Calculated results with some random noise added

monoclinic HfO2 [P21/c], Lu on Hf's site next to interstitial Cu by approximate DFT-HSE06 -> pairing energy (Lu_Hf (q = -1) + Cuᵢ (q = +2) -> (Lu_Hf–Cuᵢ) (q = +1), energy cost of separating the pair) 0.96 eV
monoclinic ZrO2 [P21/c], N on O's site next to Nb on Zr's site by approximate DFT-HSE06 (remark: N_O–Nb_Zr(+5) may not be converged) -> transition level (5+/3+) above Ev 1.27 eV
θ-alumina [C2/m, No. 12], migration of the In_Al–Vac_Al pair, q = -3 by approximate DFT-r2SCAN -> migration energy (Em) parallel to [0 1 0] 1.94 eV
4H-silicon carbide, boron-gallium pair (BSi–GaSi) by approximate DFT-HSE06 -> pairing energy (neutral pair from neutral constituents, energy cost of separating the pair) 0.19 eV